Surrogate-model predictions

Within estimated HSE, a defect pair of an oxygen vacancy defect and boron substituting for zirconium (v_O–B_Zr) in monoclinic ZrO₂ is found to have an E_bind (positive if bound) for B_Zr′ + v_O× → (B_Zr-v_O)′ of 0.74 eV. Within estimated HSE, a defect pair of yttrium substituting for hafnium and copper substituting for hafnium (Y_Hf–Cu_Hf) in baddeleyite-type HfO₂ is found to have an E_bind (positive if bound) for Cu_Hf• + Y_Hf′ → (Cu_Hf-Y_Hf)× of 1.03 eV. Within ML-HSE, Sn on Ga's site next to interstitial Li in wurtzite GaN (P63mc) is found to have an E_bind (positive if bound) for neutral defects of -0.13 eV. A defect pair of an oxygen interstitial and phosphorus substituting for gallium (Oᵢ–P_Ga) in β-Ga₂O₃ was studied in ML-estimated HSE, where its E_bind (positive if bound) for P_Ga•• + Oᵢ′′ → (P_Ga-Oᵢ)× equals 2.4 eV. Ge on Si's site next to Te on O's site in α-quartz SiO2 (P3221) was studied in ML-estimated HSE, where its E_bind (positive if bound) for Ge_Si× + Te_O• → (Ge_Si-Te_O)• equals 0.74 eV. Within estimated HSE, a defect pair of titanium substituting for carbon and germanium substituting for silicon (Ti_C–Ge_Si) in 4H-SiC (P6₃mc, no. 186) is found to have an E_bind (positive if bound) for Ge_Si× + Ti_C′ → (Ge_Si-Ti_C)′ of 0.14 eV. Within ML-predicted HSE, a defect pair of tungsten substituting for aluminum and beryllium substituting for aluminum (W_Al–Be_Al) in sapphire (Al₂O₃) is found to have an E_bind (positive if bound) for Be_Al′ + W_Al′ → (Be_Al-W_Al)′′ of -0.23 eV.